BaSi6N8 (Imm2, orthorhombic), N-site O, in the growth that favours it most by ML-r2SCAN with HSE06 band edges (remark: further charges may be stable) -> formation energy ΔE_f with the Fermi level at the center of the bandgap 0.03 eV